Formula	Symmetry	System	Method	Remark	Result
ScNiSi contact on 4H-SiC(0001)	-	-	ML-r2SCAN	-	interfacial energy γ 1.74 J m⁻²
Ti with Pb in solid solution (550 K)	-	-	ML-r2SCAN	-	grain boundary segregation free energy -0.35 eV
amorphous Al48Hf30Si22 oxide	-	-	ML-r²SCAN+rVV10	a learned potential made the glass	density 5.11 g/cm3
tetragonal Mo$_{5}$Si$_{3}$(110)/tetragonal AlGaAs$_{2}$(112) [zincblende (110)] interface	-	-	ML-r²SCAN+rVV10	this method failed a lab check	W$_{sep}$ 2.32 J m⁻²
amorphous SiO$_{2}$/HfO$_{2}$ with a mixed-oxide dipole layer (75% Rb, 25% P)	-	-	ML-r2SCAN	a learned potential made the glass; this method failed a lab check; the HfO2 is largely crystalline	Vth change -1.677 V
RuTcV$_{6}$	#162	-	ML-r2SCAN	-	Drude plasma frequency 5.35 eV
Al$_{2}$BiS$_{4}$	#126	S-site Cl (Cl$_\text{S}$)	ML-r²SCAN with HSE06 band edges	further charges may be stable	(+/0) donor level above the valence band 2.48 eV
crystalline MoZrC$_{2}$ on top of a-ZrO$_{2}$	-	-	ML-r2SCAN	a learned potential made the glass; this method failed a lab check	Φ$_{m}$,eff 4.03 eV
Co$_{7}$CuGa$_{12}$Y$_{4}$	#182	-	ML-r2SCAN	-	E$_{f}$ -0.41 eV atom⁻¹
AlAsMgTe	#156	-	ML-r²SCAN and r²SCAN+rVV10	-	low-frequency dielectric constant 9.2
MgTe$_{2}$Zn	#115	Mg-site Cr (Cr$_\text{Mg}$), in the growth regime where the defect forms most readily	ML-r²SCAN+rVV10 with HSE06 band edges	further charges may be stable	defect formation energy at mid-gap 0.84 eV
amorphous Sb21Ge18S61	-	-	an ML model of a learned potential	-	density 3.38 g/cm3